Surrogate-model predictions

## scheelite HfGeO₄(112) with a hexagonal close-packed Lu(0001) overlayer
ML-estimated r2SCAN+rVV10 results
remark: this method failed a lab check: work of separation
work of separation: 3.6 J/m²

## Fm-3m Cu(111) on Fm-3m Th(100)
ML-estimated r2SCAN+rVV10 results
work of separation: 2.9 J/m²

## β-TeO₃(0001) with a rhombohedral Fe₂O₃(0001) overlayer
ML-estimated r2SCAN+rVV10 results
work of separation: 2.1 J/m²

## cubic ScPt₃(100) with a tetragonal HfH₂(112) overlayer
ML-estimated r2SCAN+rVV10 results
work of separation: 3.9 J/m²

## I4/mcm V5Si3(100) on Pm-3m Ti3AlC(100)
ML-estimated r2SCAN+rVV10 results
work of separation: 3.9 J/m²

## orthorhombic CsCuO(100) with a tetragonal Ba₃SiO₅(001) overlayer
ML-estimated r2SCAN+rVV10 results
work of separation: 0.6 J/m²

## cubic Sr₃SnO(110) with a CsCl-type TbMg(110) overlayer
ML-estimated r2SCAN+rVV10 results
work of separation: 1 J/m²

## orthorhombic PbO(100) with a cubic La(111) overlayer
ML-estimated r2SCAN+rVV10 results
remark: this method failed a lab check: work of separation
work of separation: 0.8 J/m²

## orthorhombic FeAl₃Si₂(110) with a hexagonal MgB₂(101̄1) overlayer
ML-estimated r2SCAN+rVV10 results
work of separation: 2.6 J/m²

## Pm-3m CsPbF3(110) on Cmcm Sr2Ta2O7(010)
ML-estimated r2SCAN+rVV10 results
work of separation: 0.6 J/m²

## P63/mcm Hf5Ge3(10-10) on I-42d CuGaSe2(110)
ML-estimated r2SCAN+rVV10 results
remark: this method failed a lab check: work of separation
work of separation: 2.5 J/m²

## Pm-3m RbAu(110) on C2/m Ga2O3(100)
ML-estimated r2SCAN+rVV10 results
work of separation: 0.7 J/m²